C$_{20}$H$_{24}$N$_2$O$_{14}$Tl$_2$ (001) (space group P$\bar{1}$), from the bulk band edges; ML-HSE06; ionization energy: 6.45 eV
ZnK2Cl4 (space group Pna2_1, #33), (210)-oriented surface, from the bulk band edges; ML-HSE06; ionization energy: 7.68 eV
Al$_4$Ni$_3$O$_9$ (20$\bar{1}$) (space group Cm), from the bulk band edges; ML-r²SCAN; ionization energy: 5.88 eV
Rb3NaCdSn2Te5 (space group I-4m2), (100) surface, from the bulk band edges; ML-r2SCAN+rVV10; ionization energy: 4.07 eV
Cr2SnSe5 (space group Cmc21), (010) surface, from the bulk band edges; ML-HSE06; ionization energy: 5.81 eV
AgLi$_2$Br$_3$ (100) (space group Pnma), from the bulk band edges; ML-r2SCAN+rVV10; ionization energy: 6.55 eV
PtSn3S8 (space group R-3m), (01-18) surface, from the bulk band edges; ML-r2SCAN+rVV10; ionization energy: 6.52 eV
AlS (space group Pnnm), (103) surface, from the bulk band edges; ML-HSE06; ionization energy: 6.50 eV
AlAuTe$_2$ (001) (space group P1), from the bulk band edges; ML-r²SCAN; ionization energy: 5.19 eV
KCuHfF7 (space group Cmcm), (001) surface, from the bulk band edges; ML-HSE06; ionization energy: 9.15 eV
Mn$_8$Y$_7$SiTe$_8$O$_{48}$ (103) (space group P1), from the bulk band edges; ML-r2SCAN+U; ionization energy: 6.00 eV
V$_4$AlO$_{10}$ (01$\bar{1}$) (space group P$\bar{1}$), from the bulk band edges; ML-HSE06; ionization energy: 7.51 eV
BaBi2Ta2O9 (space group Cmc21), (110) surface, from the bulk band edges; ML-r²SCAN; ionization energy: 6.55 eV
TaTe2Br6 (space group P-1), (111) surface, from the bulk band edges; ML-HSE06; ionization energy: 6.65 eV
Na$_2$MgSi$_2$O$_6$ (21$\bar{3}$4) (space group R$\bar{3}$), from the bulk band edges; ML-r²SCAN; ionization energy: 6.42 eV
WNi$_3$N$_4$ (110) (space group Pmn2$_1$), from the bulk band edges; ML-HSE06; ionization energy: 5.80 eV
Ba2LaAlO5 (space group Imma), (013) surface, from the bulk band edges; ML-HSE06; ionization energy: 4.88 eV
Sr3Al6Se4O8 (space group Cmcm), (130) surface, from the bulk band edges; ML-HSE06; ionization energy: 5.93 eV
AgRhH6 (space group R-3), (0001) surface, from the bulk band edges; ML-r²SCAN; ionization energy: 5.69 eV
PdIrLi$_4$O$_6$ (100) (space group Aea2), from the bulk band edges; ML-HSE06; ionization energy: 5.29 eV
CaHfN2 (space group I41/amd), (101) surface, from the bulk band edges; ML-HSE06; ionization energy: 3.13 eV
Sn$_2$Be$_2$Sb$_3$P (001) (space group C2), from the bulk band edges; ML-HSE06; ionization energy: 4.55 eV
ZnMnF6 (space group R-3), (10-14) surface, from the bulk band edges; ML-HSE06; ionization energy: 11.47 eV
SrRa$_2$O$_3$ (001) (space group Immm), from the bulk band edges; ML-r²SCAN; ionization energy: 3.01 eV